These calculated values have been blurred a little, so none is exact

approximate HSE06 hybrid DFT predicts that Sn on In's site next to Sn on In's site in CuAu-I ordered InGaAs2 (P-4m2) (an ordered alloy) (remark: Sn_In–Sn_In(+2) can rearrange into a lower defect) has a pairing energy (positive if bound) for Sn_In¹⁺ + Sn_In¹⁺ -> (Sn_In-Sn_In)²⁺ of -0.06 eV.

approximate HSE06 hybrid DFT predicts that a complex of a N monovacancy and an interstitial H atom (V_N–H_i) in AlN has an E_CBM - E(0/1-) of 1.14 eV.

approximate r2SCAN meta-GGA gives diffusion of the S_O-V_O complex in LiTaO3 (R3c, rhombohedral) (rhombohedral, doubly positive) (remark: The lowest form's or the saddle's largest moves, in the smaller cell and then in HSE06, add up to over 0.8 Å, so HSE06's value is less sure) a 2D migration barrier in the (0 0 1) plane of 1.58 eV.

approximate HSE06 hybrid DFT gives B on Ga's site next to interstitial H in zinc-blende GaAs (F-43m) a pairing energy (positive if bound) for p-type limit, E_F = E_v of -0.19 eV.

approximate HSE06 hybrid DFT gives Be on Si's site next to N on C's site in 4H-SiC (P63mc) a pairing energy (positive if bound) for Be_Si²⁻ + N_C¹⁺ -> (Be_Si-N_C)¹⁻ of 2.12 eV.

approximate HSE06 hybrid DFT gives a complex of substitutional Te and an interstitial N atom (Te_Si–N_i) in Si a pairing energy (positive if bound) for n-type limit, E_F = E_c of 1.18 eV.

approximate HSE06 hybrid DFT predicts that a complex of a substitutional Na impurity at the Sn site and an O monovacancy (NaSn–VO) in alpha-SnO (remark: at or just beyond a band edge in HSE06) has an E(1+/1-) - E_VBM of 0.45 eV.

approximate HSE06 hybrid DFT gives a complex of a substitutional S impurity at the O site and an interstitial H atom (S_O–H_i) in monoclinic HfO2 (P21/c, monoclinic) (remark: S_O–H_i(+7) is lower with its parts further apart; S_O–H_i(+7) may not be converged; S_O(+8) may not be converged; a level of S_O–H_i may be missing) a pairing energy (positive if bound) for Fermi level at the host's own trapped hole's level of -1.16 eV.

approximate HSE06 hybrid DFT gives a complex of a substitutional F impurity at the O site and a substitutional Hf impurity at the Al site (FO–HfAl) in sapphire (Al2O3) a pairing energy (positive if bound) for F_O¹⁺ + Hf_Al¹⁻ -> (F_O-Hf_Al)⁰ of 1.56 eV.

approximate r2SCAN meta-GGA gives Ca migration by the vacancy mechanism in ZnO (P63mc) (wurtzite, on Zn's site, paired with a vacancy of Zn, charge -2) a 2D migration barrier in the (0 0 1) plane of 1.49 eV.

approximate r2SCAN meta-GGA gives interstitial Co diffusion in Sc2O3 (Ia-3, cubic) (bixbyite, triply positive) (remark: r2SCAN's barrier changed by -0.30 eV from the smaller supercell to the larger, so it may not be converged in the cell's size; At the highest saddle the closed shell isn't the lowest electronic state; If the spin changes on the way, to 2 unpaired electrons, the barrier in r2SCAN in the smaller cell could be as low as 2.16 eV; If the spin changes on the way, to 4 unpaired electrons, the barrier in r2SCAN could be as low as 2.07 eV; If the spin changes on the way, to 4 unpaired electrons, the barrier in HSE06 could be as low as 1.94 eV) a migration barrier in all three dimensions of 3.01 eV.

approximate HSE06 hybrid DFT predicts that a complex of a substitutional C impurity at the O site and a substitutional C impurity at the O site (CO–CO) in m-ZrO2 (remark: C_O–C_O(+8) has rearranged away from the named sites; C_O–C_O(+8) may not be converged; C_O–C_O(+6) may not be converged; a level of C_O–C_O may be missing) has an E(8+/6+) - E_VBM of 1.25 eV.

approximate HSE06 hybrid DFT gives a complex of a substitutional Be impurity at the B site and a substitutional C impurity at the N site (BeB–CN) in BN (F-43m, cubic) a pairing energy (positive if bound) for Be_B¹⁻ + C_N¹⁺ -> (Be_B-C_N)⁰ of 1.42 eV.

approximate HSE06 hybrid DFT predicts that a complex of a substitutional P impurity at the Si site and a Si monovacancy (PSi–VSi) in alpha-quartz SiO2 (remark: P_Si–v_Si(-1) has rearranged away from the named sites; the host may rearrange around P_Si–v_Si(-1); P_Si–v_Si(-3) may not be converged) has an E(1-/3-) - E_VBM of 5.15 eV.

approximate HSE06 hybrid DFT gives a complex of a substitutional Al impurity at the Si site and a substitutional Ti impurity at the Si site (AlSi–TiSi) in beta-Si3N4 an E_CBM - E(0/1-) of 5.25 eV.

approximate r2SCAN meta-GGA gives interstitial He diffusion in GeO2 (P42/mnm, tetragonal) (rutile, net charge 0) a migration barrier E_m in the [0 0 1] direction of 0.54 eV.

approximate HSE06 hybrid DFT predicts that a complex of a substitutional Mn impurity at the Ga site and a Ga monovacancy (MnGa–VGa) in GaN has an E(2-/3-) - E_VBM of 2.36 eV.

approximate r2SCAN meta-GGA gives Ni migration by the interstitial mechanism in MoS2 (P63/mmc) (bulk 2H, charge 0) a 2D migration barrier in the (0 0 1) plane of 1.28 eV.

approximate HSE06 hybrid DFT gives a complex of a substitutional As impurity at the Si site and a Si monovacancy (AsSi–VSi) in zinc-blende SiGe (atomically ordered alloy) (remark: As_Si–v_Si(-1) can rearrange into a lower defect; As_Si–v_Si(-2) can rearrange into a lower defect) an E(1-/2-) - E_VBM of 0.82 eV.

approximate HSE06 hybrid DFT predicts that O on C's site next to Sn on C's site in C (Fd-3m) has a pairing energy (positive if bound) for O_C⁰ + Sn_C⁰ -> (O_C-Sn_C)⁰ of 3.77 eV.

approximate HSE06 hybrid DFT predicts that a complex of a substitutional Ga impurity at the In site and a substitutional N impurity at the O site (GaIn–NO) in bixbyite In2O3 has a pairing energy (positive if bound) for Ga_In⁰ + N_O²⁺ -> (Ga_In-N_O)²⁺ of 0.96 eV.

approximate HSE06 hybrid DFT predicts that a complex of a substitutional N impurity at the O site and an O monovacancy (NO–VO) in β-Ga2O3 has a pairing energy (positive if bound) for N_O⁰ + V_O²⁺ -> (N_O-V_O)²⁺ of 0.67 eV.

approximate r2SCAN meta-GGA predicts that interstitial Ag diffusion in ZnTe (singly positive) has a migration barrier in all three dimensions of 0.61 eV.

approximate HSE06 hybrid DFT predicts that interstitial Pt diffusion in TiO2 (P42/mnm, tetragonal) (rutile, doubly positive) has a migration barrier E_m in the [0 0 1] direction of 1.38 eV.